Estimated by a model fitted to DFT

{"formula": "wurtzite AlN", "case": "arsenic–tungsten complex (As_N–W_Al)", "xc": "surrogate HSE", "binding energy of the complex (EF at midgap, positive if bound) [eV]": 0.86}